Values estimated by a neural network for known or invented materials

crystal & space group & system & method & remark & result \\
\hline
Sr5(PO4)3F & P63/m & F migration by the interstitial mechanism, charge: -1, path: the easiest & ML-r2SCAN on a learned potential's paths & - & migration barrier E$_m$ 0.03 eV \\
La$_3$Mg$_3$Te$_2$Pd & #59 & - & ML-r²SCAN & - & unscreened plasma frequency 2.49 eV \\
Ag$_2$BaGeS$_4$(100) [I$\bar{4}$2m] on top of ZrO$_2$(100) [Pca2$_1$] & - & - & ML-r2SCAN+rVV10 with HSE06 band edges & - & ΔE$_v$ (Ag$_2$BaGeS$_4$ relative to ZrO$_2$) 3.19 eV \\
In$_{0.3125}$Ga$_{0.6875}$Sb/AlSb heterojunction, (001) orientation, at the in-plane lattice constant of InP & - & - & ML-HSE06 + SOC & this method failed a lab check & ΔE$_c$ (AlSb relative to In$_{0.3125}$Ga$_{0.6875}$Sb) 0.14 eV \\
ML GeSe in contact with Rh(111) & - & - & ML-r2SCAN+rVV10 with HSE06 band edges & this method failed a lab check & Φ$_{Bn}$ 0.79 eV \\
Si0.9375Ge0.0625/Si0.5Ge0.5 on Ge(110) & - & - & ML-HSE06 + SOC & this method failed a lab check & ΔE$_v$ (Si$_{0.9375}$Ge$_{0.0625}$ relative to Si$_{0.5}$Ge$_{0.5}$) -0.21 eV \\
amorphous Ge25Se66Te9 & - & - & ML-r2SCAN+rVV10 & a learned potential made the glass & per-atom formation energy -0.13 eV/atom \\
AgCdBr$_4$ (silver cadmium bromide) & #14 & (11$\bar{1}$) surface & ML-r2SCAN+rVV10 & - & surface energy γ 0.23 J m⁻² \\
Hf2ScSi6 & P42/n & - & ML-r²SCAN & without LO-TO splitting & ω$_{max}$(Γ) 420 cm-1 \\
TaO$_2$I & #74 & - & ML-r²SCAN & - & r2SCAN electronic dielectric constant 6.48 \\
GaTaO4 & Im-3m & - & ML-r²SCAN & - & m$_h$ 2.16 m_e \\
C$_8$H$_6$EuNO$_8$ & #2 & - & ML-HSE & - & predicted band-gap energy 2.54 eV \\
Ru(PF$_6$)F & #2 & - & ML-r²SCAN & - & m$_h$ 28.7 m_e \\
RbBa$_2$Pd$_4$ intermetallic & #139 & (001) surface & ML-r²SCAN & - & surface energy γ 0.13 J m⁻² \\
CsTaWO6 & Imma & O migration by the interstitial mechanism, path: the easiest & ML-r2SCAN on a learned potential's paths & - & migration barrier E$_m$ 1.19 eV \\
ScInF6 & R-3, no. 148 & fluorine-site vacancy & ML-HSE & further charges may be stable & donor level (0/+) above E$_v$ 6.22 eV \\